Estimates, from a fitted model

# ML-estimated elastic stiffness c_33 [GPa]; ML-estimated thermal conductivity k [W/(m K)]; ML-estimated hardness [GPa]
KAlSe2 | 44.1, 1.6, 1.02
KLiSeO4 | 56, 1.6, 1.69
Ho0.7VIn0.3O4 | 262, 4.2, 6.5
SiB2Au5 | 175, 23, 4.71
Mg0.99Mn0.01O2H2 | 48.8, 16, 3.78
H0.6Br1.4 | 19.1, 0.9, 0.460
CsAlC4N4 | 28.7, 2.2, 1.92
BaLa2SnS6 | 104, 0.9, 2.80
Ca2TmH7O7 | 85, 2.3, 2.46
Tb3Cr2Ag2C3S13 | 97, 0.8, 2.75
IN | 37.9, 2.6, 0.82
Sc0.04Zr0.96 | 149, 17, 1.62
Ba2SrTeSe6 | 53, 0.64, 1.94
Se0.25S0.75 | 52, 2.0, 0.63
MnIF | 38.2, 1.9, 1.33
Mg0.97Cd0.03H2O2 | 51, 13, 3.54
Ta0.08Hf0.92 | 168, 15, 2.30
SiRh3 | 390, 14, 7.0
Yb2Ge3Mo5Ir2 | 292, 7.2, 7.6
CeCr2Sn2C | 175, 4.6, 3.92
Sr0.96V0.04ZnF4 | 91, 1.8, 2.18
LuBe2B2C | 296, 28, 15.0
RbNiI3 | 35.4, 0.67, 0.87